Wherever a method is named below, the value is a machine-learned estimate of what it would give, not a calculation or measurement. Some random noise has been added.

Checked the estimated r2SCAN interfacial dopant segregation energy for the Al/Si(001) interface with substitutional In (remark: an idealized interface) and got -1.22 eV.
At the estimated HSE06 level, the binding energy (drop in energy from two distant neutral defects to one neutral pair) for Al at a site normally held by Hf adjacent to Na at an interstitial site in HfSiO4 (I41/amd) is 6.9 eV.
The estimated r2SCAN+rVV10 value of the separation energy per unit area (after relaxation, impurity kept on the side that minimizes the energy) for the Au(001)/scheelite-type CaWO4(001) boundary decorated with 3.7e14 atoms/cm² of P (remark: this method failed a lab check: a work of adhesion's change between two substrates) is about 0.6 J/m².
Note on an overlayer of W(110) on Fe2P-type Pd2Si(0001) with 3/4 ML of F at the buried interface (remark: this method has passed no lab check, and failed one on pairs that react): relaxed interfacial work of separation with estimated r2SCAN+rVV10 is 1.02 J/m².
With the estimated r2SCAN functional, the segregation energy (best interface site versus semiconductor bulk, negative values favour pile-up) for P occupying one Si site at the Si(001) face beneath a layer of Ni (fcc) (remark: an idealized interface) works out to -0.94 eV.
The entry for a single Zr atom replacing Si next to S on the Ge sublattice in SiGe, ordered as zinc blende (the real alloy is random) records the estimated HSE06 defect binding energy (pair and separate parts all uncharged, positive means bound) as about 2.2 eV.
The estimated HSE06 functional places the neutral complex binding energy for one Ta atom in place of a host Ge atom and interstitial Ag on neighbouring sites in Ge at about 0.9 eV.
In the case of the dopant-decorated vacancy SiSe3V in Ge, the total binding energy (energy released on assembling the neutral cluster from isolated neutral defects) from estimated HSE06 is 6.49 eV.
For reference, the estimated HSE06 binding energy (drop in energy from two distant neutral defects to one neutral pair) for La2O3 (P-3m1) containing the H_O substitutional defect and Mg on the La sublattice as nearest neighbours is 0.8 eV.
